## In<sub>2</sub>Zr<sub>2</sub>Ta<sub>2</sub>Ba<sub>3</sub>(0001) slab (P-3m1)
an ML model of the study of adsorption in HSE06 (starting from r2SCAN's structures) results
adsorption energy of O by HSE06: -1.3 eV

## NaYMg3Ru6I4O36 (P21/c), (201) surface
ML-RPBE results
adsorption energy of H by RPBE: -1.7 eV

## NbAgGaAl(111) slab (Pmmm)
ML-RPBE results
adsorption energy of CH3 by RPBE: 0.6 eV

## TiNiCu(210) slab (Pnma)
ML-BEEF-vdW, on RPBE's structures results
adsorption energy of H by BEEF-vdW: -0.6 eV

## Zr4Ge5As (Cmcm), (021) surface
ML-RPBE results
adsorption energy of H by RPBE: -0.1 eV

## Co<sub>24</sub>LiNi<sub>23</sub>(311) slab (Cmmm)
an ML model of the study of adsorption in HSE06 (starting from r2SCAN+rVV10's structures) results
adsorption energy of O by HSE06: -0.3 eV

## CaTi<sub>5</sub>Nb<sub>2</sub>Al<sub>2</sub>Au<sub>3</sub>(0001) slab (P-3m1)
ML-RPBE results
adsorption energy of N by RPBE: -0.3 eV

## V<sub>8</sub>O<sub>2</sub>I<sub>3</sub>(01-12) slab (R-3m)
ML-RPBE results
adsorption energy of O by RPBE: -1.1 eV

## TiGeAs(101) slab (C2/m)
ML-DFT (r2SCAN) results
adsorption energy of F by r2SCAN: -1.3 eV

## Ti<sub>3</sub>Ta<sub>4</sub>Ni<sub>19</sub>Ge<sub>2</sub>(102) slab (P-4m2)
ML-RPBE results
adsorption energy of C by RPBE: 1.9 eV

## AcIn<sub>3</sub>(10-10) slab (P6<sub>3</sub>/mmc)
ML-RPBE results
adsorption energy of O by RPBE: -1.1 eV

## Sc<sub>4</sub>AuCa(010) slab (P2<sub>1</sub>/m)
ML-DFT (r2SCAN) results
adsorption energy of H by r2SCAN: -1.2 eV

## SrBa<sub>4</sub>O<sub>8</sub>(210) slab (P2<sub>1</sub>3)
an ML model of the study of adsorption in HSE06+D4 (starting from r2SCAN's structures) results
adsorption energy of H by HSE06+D4: -0.8 eV

## RhPd(211) slab (Pm-3m)
an ML model of the study of adsorption in HSE06 (starting from r2SCAN+rVV10's structures) results
adsorption energy of CO by HSE06: -2.2 eV

## Sr<sub>3</sub>Pd<sub>2</sub>Cu<sub>4</sub>(001) slab (C2/m)
an ML model of the study of adsorption in HSE06+D4 (starting from r2SCAN's structures) results
adsorption energy of H by HSE06+D4: -0.5 eV

## PtCu<sub>2</sub>Zn(101) slab (I-4m2)
ML-DFT (r2SCAN) results
adsorption energy of H by r2SCAN: -0.4 eV

## Ba<sub>4</sub>Sc<sub>3</sub>UO<sub>12</sub>(100) slab (Im-3m)
ML-DFT (r2SCAN) results
adsorption energy of H2O by r2SCAN: -1.1 eV

## Ni2NAg (Fm-3m), (110) surface
an ML model of the study of adsorption in HSE06 (starting from r2SCAN+rVV10's structures) results
adsorption energy of H by HSE06: -0.7 eV

## Ge<sub>2</sub>SnSe<sub>3</sub>(10-2) slab (P2<sub>1</sub>)
ML-RPBE results
adsorption energy of CO by RPBE: -0.1 eV

## RuSbP(102) slab (P2<sub>1</sub>2<sub>1</sub>2<sub>1</sub>)
ML-RPBE results
adsorption energy of H by RPBE: -0.3 eV

## Zn2AuSbO6 (Ibca), (101) surface
an ML model of the study of adsorption in HSE06 (starting from r2SCAN+rVV10's structures) results
adsorption energy of H by HSE06: -1.6 eV

## LaPt<sub>2</sub>Pb(110) slab (Pma2)
ML-RPBE results
adsorption energy of H by RPBE: -0.4 eV

## LuAu<sub>2</sub>CrS<sub>4</sub>(001) slab (C2/c)
an ML model of the study of adsorption in HSE06+D4 (starting from r2SCAN's structures) results
adsorption energy of H by HSE06+D4: 0.1 eV

## LaFeC<sub>2</sub>(120) slab (P4<sub>1</sub>)
an ML model of the study of adsorption in HSE06 (starting from r2SCAN+D4's structures) results
adsorption energy of CO by HSE06: -2.0 eV

## ThCr2Si2-type Co₂NdSi₂, (101) face
an ML model of the study of adsorption in HSE06+D4 (starting from r2SCAN's structures) results
adsorption energy of O by HSE06+D4: -1.7 eV

## Ni<sub>3</sub>GaTe<sub>2</sub>(0001) slab (P6<sub>3</sub>/mmc)
ML-DFT (r2SCAN) results
adsorption energy of S by r2SCAN: 1.1 eV

## AuIn<sub>5</sub>Br<sub>8</sub>(101) slab (C2)
an ML model of the study of adsorption in HSE06+D4 (starting from r2SCAN's structures) results
adsorption energy of CO by HSE06+D4: -0.3 eV

## GdOs<sub>2</sub>Mg<sub>2</sub>B(001) slab (P4/mmm)
ML-RPBE results
adsorption energy of C by RPBE: 2.3 eV

## Ba7Ta2S12 (P2/m), (001) surface
ML-RPBE results
adsorption energy of C by RPBE: 4.4 eV

## ZrNb<sub>3</sub>N<sub>4</sub>(21-34) slab (R-3m)
an ML model of the study of adsorption in HSE06 (starting from r2SCAN's structures) results
adsorption energy of O by HSE06: -1.3 eV

## Li<sub>5</sub>Ge<sub>2</sub>S<sub>2</sub>(100) slab (Cmce)
ML-RPBE results
adsorption energy of C by RPBE: 4.3 eV

## TaNb<sub>3</sub>(110) slab (Fm-3m)
ML-DFT (r2SCAN) results
adsorption energy of F by r2SCAN: -2.2 eV